Values estimated by a neural network for possibly hypothetical materials:

According to ML-r2SCAN+U, AgVF6 (space group R-3) has a phonon free energy at 1000 K of -328 meV per atom.